Estimates, from a fitted model

Columns: ML-estimated enthalpy of formation from the elements [eV per atom]; ML-estimated thermal conductivity [W/mK]; ML-estimated atomic volume [Å³]; ML-estimated polycrystalline bulk modulus [GPa]; ML-estimated shear modulus [GPa]
Er$_{0.96}$Eu$_{0.04}$H$_{3}$O$_{3}$ = -2.12 2.97 8.53 77 35.6
Ba7Cl2Br12 = -2.68 0.82 33.4 28.2 13.2
Re$_{3}$P$_{7}$ = -0.47 17.6 14.59 212 144
LuB$_{4}$O$_{6}$(OH)$_{3}$ = -2.45 2.81 9.49 57 36.4
KBiF4 = -2.63 1.03 16.07 42.3 20.9
Eu2OsO5 = -2.61 3.96 13.31 153 59
Ga$_{2}$SmZr = -0.71 14.8 21.5 84 52
selenium disulphide = 0.00 2.19 25.9 10.8 7.3
CCe = -0.47 10.6 18.91 88 40.4
V3Si7 = -0.37 17.6 12.90 167 147
ZrSn = -0.69 13.5 22.4 105 51
PrRb$_{3}$GaI$_{3}$Cl$_{6}$ = -1.91 0.358 34.9 14.7 6.9
Sm$_{2}$STe$_{2}$ = -1.88 1.15 29.5 54 27.0
CdSb2 = -0.03 2.11 31.0 34.4 15.9
KAuS$_{2}$ = -0.62 1.21 24.8 21.7 10.5
Na$_{4}$GeSe$_{4}$ = -1.06 0.97 25.9 22.6 10.0